Neural-network predictions

tetragonal MgGeN2(100) slab in P-42m / ML-RPBE / chlorine adsorption energy calculated with the RPBE functional -1.01 eV
tetragonal PbGaSbO6(100) slab in P4_2nm / ML-r2SCAN / r²SCAN adsorption energy of OH 1.14 eV
rhombohedral ScInN2(10-14) slab in R-3m / an ML model of the study of adsorption in HSE06 (starting from r²SCAN's structures) / ΔE_ads(CO) at the HSE06 level -1.04 eV
monoclinic Ba15La5Te4P3Rh4(103) slab in P2_1/m / ML-RPBE / nitrogen adsorption energy calculated with the RPBE functional -1.23 eV
orthorhombic Sc3AuZn(130) slab in Cmcm / ML-RPBE / RPBE adsorption energy of CO -2.42 eV
monoclinic Ti4NbC4(111) slab in C2/m / an ML model of the study of adsorption in HSE06+D4 (starting from r²SCAN's structures) / HSE06+D4 adsorption energy of nitrogen -3.03 eV
monoclinic Ca2MnP2(20-1) slab in P2_1 / ML-RPBE / hydrogen adsorption energy calculated with the RPBE functional 0.30 eV
monoclinic La4Mg3Zr2Ta2(010) slab in Cm / ML-RPBE / hydrogen adsorption energy calculated with the RPBE functional -0.80 eV
orthorhombic BaCu2S2(211) slab in Pbca / ML-RPBE / oxygen adsorption energy calculated with the RPBE functional 1.22 eV
AgTi2Sn2 in P63/mmc, (0001) surface / ML-r2SCAN / meta-GGA (r2SCAN) adsorption energy for *F -1.19 eV
tetragonal HfZr4C4(100) slab in P4_1 / ML-r2SCAN / r²SCAN adsorption energy of NH3 -1.44 eV
tetragonal Y2Bi(110) slab in I4/mmm / an ML model of the study of adsorption in HSE06 (starting from r²SCAN+rVV10's structures) / ΔE_ads(CO) at the HSE06 level -2.48 eV
monoclinic CaP2O6(11-1) slab in C2/c / an ML model of the study of adsorption in HSE06 (starting from r²SCAN's structures) / ΔE_ads(H2O) at the HSE06 level -0.94 eV
cubic Fe2Cr3O12(211) slab in Ia-3d / an ML model of the study of adsorption in HSE06 (starting from r²SCAN's structures) / ΔE_ads(OH) at the HSE06 level 2.01 eV
orthorhombic Cr2IrB2(111) slab in Cmmm / ML-r2SCAN / r²SCAN adsorption energy of NH3 -1.15 eV
tetragonal SrIr2GeAs(100) slab in I4mm / an ML model of the study of adsorption in HSE06+D4 (starting from r²SCAN's structures) / HSE06+D4 adsorption energy of oxygen -0.34 eV
orthorhombic Ir2In(013) slab in Pnma / an ML model of the study of adsorption in HSE06+D4 (starting from r²SCAN's structures) / HSE06+D4 adsorption energy of hydrogen -0.93 eV
cubic Lu3AlC(100) slab in Pm-3m / ML-RPBE / RPBE adsorption energy of CO -2.66 eV
hexagonal Ba6PdSb2(11-21) slab in P-62m / ML-RPBE / hydrogen adsorption energy calculated with the RPBE functional -0.63 eV
orthorhombic Sc2Se3(100) slab in Fddd / ML-RPBE / chlorine adsorption energy calculated with the RPBE functional -0.26 eV
monoclinic Y6C3Te2(31-1) slab in C2/m / ML-r2SCAN / meta-GGA (r2SCAN) adsorption energy for *O -2.96 eV
hexagonal USi2(10-11) slab in P6/mmm / ML-r2SCAN / meta-GGA (r2SCAN) adsorption energy for *H -0.11 eV
PtRuO4 in Cmmm, (010) surface / ML-r2SCAN / r²SCAN adsorption energy of OOH 3.47 eV
Bi3ScS6 in P21/m, (20-3) surface / ML-r2SCAN / r²SCAN adsorption energy of H2O -0.65 eV
Ba2NiCuN in P4/mmm, (115) surface / ML-r2SCAN / r²SCAN adsorption energy of OH -1.95 eV
Ta3C2 in R-3, (11-20) surface / ML-RPBE / hydrogen adsorption energy calculated with the RPBE functional -1.01 eV
trigonal HoEr3Sc4Te3Se9(10-10) slab in P3_221 / ML-RPBE / hydrogen adsorption energy calculated with the RPBE functional 0.36 eV
hexagonal FeRh3Th4(0001) slab in P-62m / ML-RPBE / hydrogen adsorption energy calculated with the RPBE functional -0.60 eV
orthorhombic LuTh2GeAl4(010) slab in Cmcm / ML-RPBE / RPBE adsorption energy of CO -1.22 eV
Ga3SiNi4 in I212121, (103) surface / ML-r2SCAN / r²SCAN adsorption energy of NH3 -0.90 eV
hexagonal LiPb2(CO3)2F(0001) slab in P6_3/mmc / ML-RPBE / RPBE adsorption energy of HCOO 0.60 eV
tetragonal LaS2(111) slab in P4/nmm / ML-RPBE / nitrogen adsorption energy calculated with the RPBE functional 1.69 eV